Estimates, from a fitted model

# ML-estimated relative permittivity; ML-estimated modulus of rigidity [gigapascals]
H2Mn3O10S3 | 7.8 24.2
InAlLa₂SiS₈ | 13.2 25.3
Na6Cr2Mo4O21 | 7.6 19.1
KZnAgO2 | 10.5 19.4
ZnMnGd₂S₆ | 18.1 32.0
SeI₂ | 8.5 6.3
NbEuSr₂O₆ | 31.5 63
Na₀.₆Li₂.₄TaB₀.₀₇₆O₄.₁₁₅ | 15.4 57
Pb₁.₅Co₁.₅SO₅ | 16.1 25.8
Sr₄PrIn₀.₀₃Al₂.₉₇O₁₀ [No. 8] | 13.3 55
K₀.₂Li₀.₈CNO | 5.8 14.0
H₂Cu | 11.8 28.5
BaB₂O₆ | 6.8 24.0
TiSi₃O₈ [No. 2] | 6.4 38.2
LuNdO₃ | 24.0 78
Zr₁₂H₂O₂₄.₈Se₀.₂ | 21.8 84
RbCrSe2 | 10.7 28.3
LiO₄Si₀.₈Tc₀.₂Y | 10.2 59
Hf₀.₁SiTi₀.₉O₄ | 13.9 92
Ga₅ZnTi₃Ta₃S₂₂ | 18.7 22.0
V₂Sr₄O₉ | 11.7 37.8
NiSb₂Mo₂O₁₀ | 17.8 34.9
LiMg0.99Zn0.01PO4 | 7.3 61
WHoNaO₅ | 15.5 49.3